Neural-network predictions for known or invented materials.

Task: estimate the ML-HSE06+D3 result for Ag2TeSe2S [Cmc21].
Answer: predicted energy gap 1.8 eV

Task: estimate the ML-G0W0 with spin-orbit coupling result for Ga7Se20Y [Cm, monoclinic].
Answer: predicted energy gap 2.0 eV

Task: estimate the ML-G0W0 with spin-orbit coupling result for Mg3Be4ZnTe6Se2 [Pna21].
Answer: predicted energy gap 3.6 eV

Task: estimate the ML-HSE06 result for CaF6Ir [Fm-3m, cubic].
Answer: predicted energy gap 2.1 eV